Formula  Space group  System  Theory  Remark  Result
LaPt5/InGaP2 (001) Schottky contact  -  -  ML-r2SCAN meta-GGA  -  interface energy per unit area 0.09 J m-2
Re3C  R-3m  (0001) surface  ML-r²SCAN+D4  -  surface energy γ 2.96 J m-2
Rb2TaO(P2O7)  P212121, #19  (011)-oriented surface, from the bulk band edges  ML-r²SCAN+U  -  ionization potential 3.91 eV
Hg0.0625Zn0.9375Te/In0.5Al0.4375Ga0.0625As on InP(001)  -  -  ML-HSE06 with spin–orbit coupling  this method failed a lab check  VBO (Hg0.0625Zn0.9375Te − In0.5Al0.4375Ga0.0625As) 0.42 eV
ZnAsTe3  P-31m, #162  V_As (q = 0), arsenic-rich environment  ML-r²SCAN+rVV10  -  ΔEf 1.09 eV
strontium silver platinum oxide Sr3AgPtO6  P3m1, #156  -  ML-r2SCAN meta-GGA  -  predicted energy band gap 0.00 eV
Ca2NiTiO5  P4/mmm  -  ML-r²SCAN+rVV10  -  predicted energy band gap 0.80 eV
strontium/InGaP2 (110) Schottky contact  -  -  ML-r2SCAN meta-GGA  -  interface energy per unit area -2.23 J m-2
Ag3Tl/zirconia interface  -  -  ML-r2SCAN meta-GGA  a learned potential made the glass  unrelaxed work of separation 0.39 J m-2
cadmium selenide/Al0.75In0.25Sb interface, (001) orientation, at the in-plane lattice constant of GaSb  -  -  ML-HSE06 with spin–orbit coupling  this method failed a lab check  CBO (In0.25Al0.75Sb − CdSe) 1.24 eV
potassium iron cobalt fluoride K3FeCo3F12  Cc, #9  -  ML-r²SCAN+U  -  bulk modulus B0 61 GPa
1L α-In2Se3 (octahedral indium down) contacted by nickel disilicide (110)  -  -  ML-r²SCAN+rVV10 with HSE06 band edges  this method failed a lab check  barrier height ΦBn -0.37 eV
yttrium lithium telluride YLiTe2  P3m1, #156  (01-12)-oriented surface  ML-r2SCAN meta-GGA  -  surface energy γ 0.34 J m-2
Fm-3m Rb2O(100) on F-43m GaSb(110)  -  -  ML-r²SCAN+rVV10 with HSE06 band edges  -  VBO (Rb2O − GaSb) -0.16 eV
gold tantalum telluride Au3TaTe4  P-43m, #215  -  ML-r²SCAN+rVV10  -  shear modulus μ 18.4 GPa
MgPd2Tl intermetallic  P63/mmc, #194  -  ML-r²SCAN, quasi-harmonic to first order  -  r²SCAN orientation-averaged coefficient of linear thermal expansion at 300 K 17.7 ppm/°C
Cu2BeSiS4  I-42m, #121  (001)-oriented surface, from the bulk band edges  ML-r2SCAN meta-GGA  -  ionization potential 4.48 eV
P63/mmc Hf(0001) on F-43m GaSb(111)A, fit 3  -  -  ML-r²SCAN+rVV10 with HSE06 band edges  this method failed a lab check  barrier height ΦBn 0.51 eV
In6Ga6FeCu3Ge8  I4/mcm, #140  -  ML-r2SCAN meta-GGA  -  bulk modulus B0 68 GPa
Nb4Sn18As6Se19S3  C2/m, #12  -  ML-r²SCAN+rVV10  -  Drude plasma frequency 1.46 eV
SiSe2  Ccce, #68  (101)-oriented surface  an ML model of the study of adsorption in HSE06 (starting from r²SCAN+rVV10's structures)  -  E_ads of CO (HSE06) -0.12 eV
RaBe2Si2O7  Pmn21, #31  -  ML-HSE06 hybrid DFT  -  predicted energy band gap 7.51 eV
Mn5Sn intermetallic  C2/m, #12  (201)-oriented surface  ML-r2SCAN meta-GGA  -  surface energy γ 1.35 J m-2
AlPd intermetallic  P4/mmm, #123  (211)-oriented surface  ML-r2SCAN meta-GGA  -  E_vac − EF 4.52 eV
SrVSbO6  P-31c, #163  -  ML-DFT (PBEsol)  -  shear modulus μ 41.6 GPa
non-crystalline Zr0.81Al0.12B0.07O1.531N0.249  -  -  ML-r²SCAN+rVV10  a learned potential made the glass  Young's modulus E 141 GPa
Rh3Mg on amorphous HfO2  -  -  ML-r2SCAN meta-GGA  a learned potential made the glass; this method failed a lab check  EWF 4.09 eV
amorphous Ge35As6Te59  -  -  ML-r²SCAN+D3  a learned potential made the glass  predicted band gap Eg excluding band-tail states 0.92 eV
indium aluminum nitride In2Al3N5  P63/mmc, #194  -  ML-r2SCAN meta-GGA  -  predicted energy band gap 1.10 eV
La16SiNi28P22  Pm  -  ML-r2SCAN meta-GGA  -  predicted energy band gap 0.00 eV
SrMg2Bi2 (0001)/Mg3NF3 (100) stack  -  -  ML-r²SCAN+rVV10 with HSE06 band edges  -  VBO (SrMg2Bi2 − Mg3NF3) 3.53 eV
yttrium arsenide YAs  P63/mmc, #194  (11-20)-oriented surface  ML-r2SCAN meta-GGA  -  E_vac − EF 3.50 eV